Approximate values from a learned model for real and hypothetical materials

When Sc$_2$Mg$_{12}$N$_3$ (space group P$\bar{3}$m1) is calculated with ML-DFT-PBEsol, the intrinsic resistivity at 300 K is 10.9 μΩ-cm.
When amorphous Al$_8$Ge$_{25}$S$_6$Te$_{61}$ is calculated with ML-r2SCAN+rVV10 (remark: a learned potential made the glass), the density (d) is 5.11 g/cm³.
We ran ML-DFT-r2SCAN on Tl2UO2F4 (space group C2/m) and found that its total (electronic + ionic) dielectric constant is 14.6.
When BaHgZn3Te5 (space group P-1) is calculated with ML-r2SCAN+rVV10, the E$_{form}$ is -0.73 eV/atom.
When amorphous As$_{22}$Ge$_{27}$S$_{12}$Te$_{39}$ is calculated with ML-DFT-r2SCAN (remark: a learned potential made the glass), the low-frequency dielectric constant is 19.0.
When Co$_4$Ru$_2$IrGa$_5$ (space group R$\bar{3}$) is calculated with ML-DFT-r2SCAN, the ω$_p$ is 3.39 eV.
When the Pt-terminated PtCoO$_2$(0001) (delafossite structure)/Bi(0001) interface is calculated with ML-r2SCAN+rVV10 (remark: this method failed a lab check), the work of separation (WoS) is 2.80 J/m^2.
When the Ca$_9$Zn$_2$AgPt$_6$ (1 1 0) surface (space group Cmc2$_1$) is calculated with ML-DFT-r2SCAN, the surface energy γ is 0.82 J/m^2.
We ran ML-DFT-r2SCAN on the Sr$_2$ZnAl$_7$ (1 1 2) surface (space group P4mm) and found that its surface energy γ is 0.89 J/m^2.
We ran ML-DFT-HSE06 on amorphous Ga$_8$Sb$_8$Se$_{44}$Te$_{40}$ (remark: a learned potential made the glass) and found that its predicted band gap E$_g$ excluding band-tail states is 1.38 eV.
When Ba$_4$SiAs$_4$ (space group P4$_2$/nmc) is calculated with ML-r2SCAN+rVV10, the E$_{form}$ is -1.21 eV/atom.
When MgRh/GaAs(100) is calculated with ML-DFT-r2SCAN, the interfacial energy is 0.23 J/m^2.
We ran ML-r2SCAN+rVV10 on amorphous La$_{0.74}$Si$_{0.26}$O$_{1.63}$ (remark: a learned potential made the glass) and found that its formation energy per atom is -3.59 eV/atom.
We ran ML-HSE06 + SOC on the In$_{0.0625}$Al$_{0.9375}$As$_{0.3125}$P$_{0.6875}$/Al$_{0.875}$Ga$_{0.125}$As$_{0.75}$Sb$_{0.25}$ interface on In$_{0.25}$Ga$_{0.75}$As(110) (remark: this method failed a lab check) and found that its E$_v$(In$_{0.0625}$Al$_{0.9375}$As$_{0.3125}$P$_{0.6875}$) - E$_v$(Al$_{0.875}$Ga$_{0.125}$As$_{0.75}$Sb$_{0.25}$) is -0.55 eV.
When a neutral missing O atom in Bi$_2$(TeO$_3$)$_3$ (space group P2$_1$/c) (at the O-rich extreme) is calculated with ML-DFT-r2SCAN, the E$_f$ is 2.61 eV.
When In$_6$As$_2$Se$_5$S (space group Pm) is calculated with ML-r2SCAN+rVV10, the predicted bandgap is 0.77 eV.